Machine-learning estimates for known or invented materials

Task: estimate the ML-r²SCAN result for LaGa3 [R-3m].
Answer: ΔEf -0.6 eV per atom

Task: estimate the ML-r²SCAN result for LaW₄N₉ [Cmmm, orthorhombic] (remark: without LO-TO splitting).
Answer: ω_max(Γ) 1122 cm⁻¹

Q: What does ML-r²SCAN with HSE06 band edges give for oxygen-site fluorine in La₂Ta₃O₈S₂ [Pnnm, orthorhombic] (remark: further charges may be stable)?
A: The (1+/0) donor level above the valence band is 1.2 eV.

Q: What does ML-HSE06 give for GaMgON glass (39.1 at.% Ga, 3.9 at.% Mg, 46.2 at.% O and 10.8 at.% N) (remark: a learned potential made the glass)?
A: The predicted band gap including tail states is 3.4 eV.

Task: estimate the ML-r²SCAN result for Pd₃Sn₂P [Cmc2₁, orthorhombic].
Answer: G-modulus 40 GPa

Task: estimate the ML-r²SCAN+rVV10 result for lanthanum titanium zirconium oxide glass (Ti/(La+Ti+Zr) = 0.22, Zr/(La+Ti+Zr) = 0.08) (remark: a learned potential made the glass).
Answer: Young's modulus E 89 GPa

Q: What does ML-r²SCAN with HSE06's shift give for amorphous B44N37Si19 oxide (remark: a learned potential made the glass; this method failed a lab check)?
A: The predicted optical band gap Eg from the Tauc plot is 4.9 eV.

Q: What does ML-r²SCAN+rVV10 give for C₄H₁₄FErO₉ [C2/c, monoclinic]?
A: The CBM effective mass is 4 m_0.

Task: estimate the ML-r²SCAN result for a (101̄1) slab of Mg(NO₃)₂ (magnesium nitrate) [P3̄m1, trigonal] (from the bulk band edges).
Answer: valence band maximum below the vacuum level 8.2 eV

Task: estimate the ML-RPBE result for TbSb₃Te₆ (101) [P2₁/m, monoclinic].
Answer: energy of adsorption of OOH (GGA-RPBE) 3.7 eV

Q: What does ML-RPBE give for L12 CuNi₃ (111)?
A: The workfunction is 4.8 eV.

Task: estimate the ML-r²SCAN+rVV10 with HSE06 band edges result for cubic ScAs(100)/monoclinic Al₂O₃(100) (remark: this method failed a lab check).
Answer: n-type Schottky barrier height 2.6 eV